Calculated results with some random noise added

compound  symmetry  case  theory  migration energy in the (1 0 0) plane [eV]
monoclinic hafnium(IV) oxide  No. 14  S interstitial migration, 2+ charge state  approximate r²SCAN  2.27